These calculated values have been blurred a little, so none is exact.

For the energy relative to the main interface site (in place of Si, in the first atomic layer of Si) for carbon occupying Ge or Si lattice sites at the interface of Si$_{0.5}$Ge$_{0.5}$ on (001)-oriented silicon (1.69×10¹⁴ per cm²) (remark: the alloy is an ordered stand-in), the approximate r2SCAN meta-GGA value is 0.11 eV.
Next is a lanthanum oxychloride/zirconium triselenide van der Waals heterostructure (remark: this method failed a lab check: barrier for holes), where approximate r²SCAN+rVV10 with HSE06 band edges puts the hole barrier from the lower sheet into the upper at about 2.72 eV.
Property: metastable transition level above valence band (-1/-2); system: sulfur substituting for oxygen neighboring a silicon-site vacancy ($\mathrm{S_{O}}$–$\mathrm{V_{Si}}$) in α-quartz SiO$_2$; approximate HSE06 hybrid DFT value: 5.21 eV.
The table lists the approximate r2SCAN meta-GGA segregation energy (from the interior of Si) for lead occupying Ge or Si lattice sites at the interface of Si$_{0.5}$Ge$_{0.5}$ on (001)-oriented silicon (1.69×10¹⁴ per cm²) (remark: the alloy is an ordered stand-in) as about 0.0 eV.
